GaSbO$_4$ in Cmmm; ML-r²SCAN; estimated band gap 1.84 eV
ZnSnAsP in I212121; ML-r²SCAN; ΔE$_f$ -0.26 eV/atom
non-crystalline magnesium hafnium oxide (Hf/(Mg+Hf) = 0.11); ML-r2SCAN+rVV10 (remark: a learned potential made the glass); mass density ρ$_m$ 4.02 g/cm³
ordered Ba$_{1.5}$Sr$_{0.5}$ZnWO$_6$ in R3m; ML-r²SCAN; conduction-band effective mass 1.95 m_e
P212121 BeO2H2(011) on R-3m KTbS2(10-14); ML-r2SCAN+rVV10 with HSE06 band edges (remark: 4f levels left out); valence-band offset (BeO$_2$H$_2$ minus KTbS$_2$) -3.00 eV
P4mm PbTiO3(210) on I-42m Ag2ZnSnS4(001); ML-r2SCAN+rVV10 with HSE06 band edges; valence-band offset (PbTiO$_3$ minus Ag$_2$ZnSnS$_4$) -0.38 eV
Mn$_4$Ge in I4/m; ML-GGA-PBEsol; electrical resistivity at 300 K 74 uOhm cm
In0.25Al0.5Ga0.25N/In0.125Al0.875N on GaN(0001); ML-HSE06+SOC (remark: this method failed a lab check); conduction-band offset (In$_{0.125}$Al$_{0.875}$N minus In$_{0.25}$Al$_{0.5}$Ga$_{0.25}$N) 0.81 eV
La$_6$Cu$_6$O$_{17}$ in P312; ML-r²SCAN; estimated band gap 0.00 eV
ordered LiTa$_{0.75}$Nb$_{0.25}$O$_3$ in R3, tungsten dopant on a tantalum site (WTa); ML-HSE (remark: further charges may be stable); (0/+) defect level above the top of the valence band 4.17 eV
BiCu4O4 in I4/mmm; ML-r2SCAN+rVV10; estimated band gap 0.00 eV
Cu$_2$ZnSiTe$_2$S$_2$ in C2, lithium dopant on a zinc site (LiZn); ML-r2SCAN with HSE06 band edges (remark: further charges may be stable); (-/0) defect level above the top of the valence band 0.06 eV
Ag$_4$HgGe$_2$S$_7$ in Cc, mercury antisite on the silver site (HgAg); ML-r2SCAN with HSE06 band edges (remark: further charges may be stable); (0/+) defect level above the top of the valence band 1.62 eV
Y$_2$Ag$_2$Zn in Immm; ML-r2SCAN+rVV10; bulk modulus B 77 GPa
Sn3Cu2Al in Cmmm; ML-r²SCAN; ħω_p 7.26 eV
Ag$_3$Ge$_2$ in P$\bar{6}$m2, (10$\bar{1}$1) face; ML-r²SCAN; γ$_{surf}$ 0.57 J/m²
Ba$_2$GeSb$_4$S$_{10}$ in P4$_2$/mbc, boron dopant on a germanium site (BGe), growth conditions most conducive to defect formation; ML-r2SCAN+rVV10 with HSE06 band edges (remark: further charges may be stable); formation energy ΔE$_f$ with the Fermi level at the center of the bandgap 0.32 eV
Nb$_6$Ni$_{16}$Si$_7$ G phase; ML-r²SCAN; electrical resistivity at 300 K 86 uOhm cm
CdAlAsS in R3m; ML-r2SCAN+rVV10, quasi-harmonic to first order; average linear CTE at room temperature (r2SCAN) 4.6 ppm/°C
Ca$_3$HfIr$_2$O$_9$ in P6$_3$/mmc; ML-r²SCAN; ħω_p 0.74 eV
SrGeTeO6 in P-31c, neutral Ge vacancy, Ge-rich; ML-r²SCAN; E$_f$ 10.67 eV
ZrNb$_8$ in I4/mmm, (301) face; ML-r²SCAN; workfunction 4.52 eV
SrHfP$_2$ in I$\bar{4}$2d, boron dopant on a phosphorus site (BP); ML-r2SCAN with HSE06 band edges (remark: further charges may be stable); (0/+) defect level above the top of the valence band 0.45 eV
BaCaMnAs6Se12 in P2/m; ML-HSE; high-frequency dielectric constant 10.6